- film of Na(110) on ScPO₄(100): ML-r²SCAN+rVV10 with HSE06 band edges electron barrier 1.1 eV
- film of Rh(111) on YTaO₄(010): ML-r²SCAN+rVV10 with HSE06 band edges electron barrier 1.5 eV
- film of Nb(110) on LiGaO₂(010): ML-r²SCAN+rVV10 with HSE06 band edges electron barrier 0.9 eV
- film of Tl(0001) on Sc₂Si₂O₇(110): ML-r²SCAN+rVV10 with HSE06 band edges electron barrier 1.5 eV
- Ag(111) on BaO-ended BaZrO3(001) (cubic perovskite structure): ML-r²SCAN+rVV10 with HSE06 band edges electron barrier 2.5 eV
- film of CoAl(110) on AlPO₄(10−12): ML-r²SCAN+rVV10 with HSE06 band edges electron barrier 2.9 eV
- film of Cu₃Au(111) on AlF₃(11−20): ML-r²SCAN+rVV10 with HSE06 band edges electron barrier 1.8 eV
- film of TiN(001) on MgTiO₃(10−14): ML-r²SCAN+rVV10 with HSE06 band edges electron barrier 0.7 eV